a-Sb$_{0.17}$Te$_{0.44}$Se$_{0.39}$ was studied in ML-r2SCAN+D3 (remark: a learned potential made the glass), where its predicted E$_{g}$ excluding tail states equals 1.0 eV.